Machine-learning estimates, not calculations

According to ML-hybrid DFT (HSE06), the Co-I pair (Co_i–I_O) in m-hafnia (remark: shallow levels aren't counted) has a transition level above valence band (-1/-2) of 5.25 eV.
At the ML-hybrid DFT (HSE06) level, B on Al's site next to interstitial N in α-Al2O3 [R-3c] (remark: shallow levels aren't counted) shows a transition level above valence band (-1/-2) of 7.41 eV.
According to surrogate hybrid DFT (HSE06), the Cr-Li pair (Cr_i–Li_Ga) in wurtzite gallium nitride [P6_3mc] (remark: shallow levels aren't counted) has a transition level above valence band (+1/0) of 1.36 eV.
At the surrogate hybrid DFT (HSE06) level, Si on Al's site next to Sr on Al's site in wurtzite AlN [P63mc] (remark: shallow levels aren't counted) shows a transition level above valence band (+1/0) of 0.87 eV.
According to surrogate hybrid DFT (HSE06), Ga on Si's site next to Ti on Si's site in diamond cubic Si [Fd-3m] (remark: shallow levels aren't counted) has a transition level above valence band (+1/0) of 0.01 eV.